Rough figures, taken from calculations and perturbed at random

With approximate HSE06, we obtain for an empty B lattice site immediately neighbouring Be on the B sublattice in bulk hexagonal BN (remark: Be_B–v_B can rearrange into a lower defect) a -1/-2 ionization level above the VBM of 2.58 eV.
Calculations on a H_i interstitial beside an extra, interstitial fluorine atom in crystalline InGaZnO4, with Ga and Zn ordered in rows with approximate HSE06 yield a E(+1/0) − E_VBM of 0.17 eV.
Calculations on interstitial H with interstitial H as its nearest neighbour in tetragonal SrTiO3 (I4/mcm) with approximate HSE06 (remark: sensitive to the host's soft mode; the perfect host can distort, which the reference lacks; at or just beyond a band edge in HSE06) yield a +2/0 charge-state transition energy above the VBM of 3.02 eV.
Calculations on the Ca_Zr-Cl_O complex in baddeleyite (ZrO2) with approximate HSE06 (remark: the host may rearrange around Ca_Zr–Cl_O(+2); a lower state of Ca_Zr–Cl_O(+2) may be missing; the host may rearrange around Ca_Zr–Cl_O(+1)) yield a location of ε(+2/+1) above the valence band edge of 0.81 eV.
With approximate HSE06, we obtain for a complex of substitutional La on the Hf sublattice and Ta at a Hf site in HfZrO4 (Pc) (an ordered alloy) (remark: some electrons of La_Hf–Ta_Hf(-4) may be the host's own; some electrons of La_Hf–Ta_Hf(-5) may be the host's own; La_Hf–Ta_Hf(-5) may not be converged) an energy of the -4/-5 transition above the valence band top of 4.83 eV.
Calculations on the C_As substitutional defect immediately neighbouring an empty As lattice site in zinc-blende BAs with approximate HSE06 (remark: C_As–v_As(0) can rearrange into a lower defect; C_As–v_As(-1) can rearrange into a lower defect) yield a (0/-1) level measured from the valence band maximum of 1.26 eV.
Calculations on a lanthanum atom occupying a calcium site in fluorite CaF2 with approximate HSE06 yield an energy of the +1/0 transition above the valence band top of 8.86 eV.
Calculations on a complex of the Zn_Si substitutional defect and one Fe atom in an interstitial position at nearest-neighbour separation in diamond cubic Si with approximate HSE06 yield a ε(0/-1) above the valence band maximum of 0.54 eV.
Calculations on the W-on-Hf substitution adjacent to S occupying one O site in monoclinic HfO2 (P21/c) with approximate HSE06 (remark: a level of S_O–W_Hf may be missing) yield a +4/+2 charge-state transition energy above the VBM of 1.74 eV.
Calculations on a complex of the O vacancy and a vacant O site in alpha-quartz GeO2 (P3121) with approximate HSE06 (remark: v_O–v_O(+4) may not be converged; v_O–v_O(+2) may not be converged) yield a +4/+2 ionization level above the VBM of 2.32 eV.
With approximate HSE06, we obtain for N on O's site next to interstitial H in anatase (TiO2) (remark: N_O–H_i(+6) may not be converged) a thermodynamic charge transition level (+6/0) from the valence band of 1.92 eV.
With approximate HSE06, we obtain for the S-on-O substitution paired with a single N atom replacing O at nearest-neighbour distance in wurtzite ZnO (P63mc) (remark: N_O–S_O(+4) may not be converged; N_O–S_O can rearrange into a lower defect) a ε(+4/+3) referenced to the valence band edge of 0.09 eV.